Estimates for ideal, clean interfaces

crystal	functional	work of separation [J/m²]
monoclinic HfSe3(10-1)/trigonal SrSb2O6(10-11) interface	surrogate r2SCAN+rVV10	0.6